1. junction between CaSnO$_3$ and YInO$_3$ (substrate: SrTiO$_3$(001)): an ML model of a dielectric-dependent hybrid with spin–orbit coupling (remark: this method failed a lab check) hole barrier from the first layer into the second -1.04 eV
2. Ba0.5Sr0.5HfO3/Ba0.5Ca0.5SnO3 on BiScO3(001): an ML model of a dielectric-dependent hybrid with spin–orbit coupling (remark: this method failed a lab check) hole barrier from the first layer into the second 0.25 eV